Surrogate-model predictions for known or invented materials (not calculations):

Calculations on Sn (100) on top of layered boron nitride-type BN (0001) with ML-r2SCAN+rVV10 (remark: this method failed a lab check) yield a work of separation of 0.34 J/m².

With ML-r2SCAN+rVV10, we obtain for Mg (0001) on top of B-terminated HfB2 (0001) (remark: this method failed a lab check) a work of separation of 3.74 J/m².